NaF0.25H0.75 sample notes — ML-estimated forbidden gap should be 5.7 eV.
// Cu1.9Co0.1WS4: ML-estimated band-gap energy is 1.62 electron volts
For the model, Ba2As1.4Bi0.6Se5 gets an ML-estimated band gap of 0.04 eV.
Gd1.2Er0.8S3 (RT): ML-estimated fundamental band gap = 1.36 eV
Take the ML-estimated band gap energy of Cs2AgBr0.6Cl1.4I to be 3.21 electron volts.
Working with La0.5Sm1.5PdNiO6? Remember its ML-estimated band-gap energy is 1.6 eV.
Caption: HfS1.93Te0.07 unit cell. ML-estimated band gap: 1.3 electronvolts.
For HfNd2Se5, the room-temperature ML-estimated band gap is 0.84 eV.